Machine-learning estimates, not calculations

surrogate r²SCAN+rVV10 run on Pa-3 SrN2O6(100) on I4/mmm Ba4Sb2O(001) finished: ideal work of separation = 0.44 J/m^2
surrogate r²SCAN+rVV10 run on P42/mnm CrO2 (100)/R-3c Ni3C (01-12) interface finished: ideal work of separation = 2.46 J/m^2
surrogate r²SCAN+rVV10 run on R-3m RbTmO2 (10-11)/F-43m CuBr (110) interface finished: ideal work of separation = 0.71 J/m^2
surrogate r²SCAN+rVV10 run on Fm-3m Ca(111) on C2/c LaNbO4(110) (remark: this method failed a lab check: work of separation) finished: ideal work of separation = 1.01 J/m^2
surrogate r²SCAN+rVV10 run on Fm-3m Ni (111)/C2/c Cu6Sn5 (110) interface finished: ideal work of separation = 2.84 J/m^2
surrogate r²SCAN+rVV10 run on Pm-3m TmAu (100)/Pm-3m NdCd (100) interface finished: ideal work of separation = 2.65 J/m^2
surrogate r²SCAN+rVV10 run on CuPd(110) on Li3PO4(010) (lithiophosphate structure) (remark: this method failed a lab check: a work of adhesion's change between two substrates) finished: ideal work of separation = 0.8 J/m^2
surrogate r²SCAN+rVV10 run on P63/mcm Hf5Si3(0001) on R-3m RbHoO2(10-14) (remark: this method failed a lab check: work of separation) finished: ideal work of separation = 1.71 J/m^2
surrogate r²SCAN+rVV10 run on Pm-3m ThTe (100)/P42/mnm SnO2 (100) interface (remark: this method failed a lab check: work of separation) finished: ideal work of separation = 5.71 J/m^2
surrogate r²SCAN+rVV10 run on Pm-3m NdCd(110) on Fm-3m Mg2Sn(110) (remark: this method failed a lab check: work of separation) finished: ideal work of separation = 1.46 J/m^2
surrogate r²SCAN+rVV10 run on Sr(001) on Ni2Si(210) (Co2Si structure) (remark: this method has passed no lab check, and failed one on pairs that react) finished: ideal work of separation = 1.87 J/m^2
surrogate r²SCAN+rVV10 run on Al3Sc(111) on CoSi2(111) (fluorite structure) (remark: this method has passed no lab check, and failed one on pairs that react) finished: ideal work of separation = 2.7 J/m^2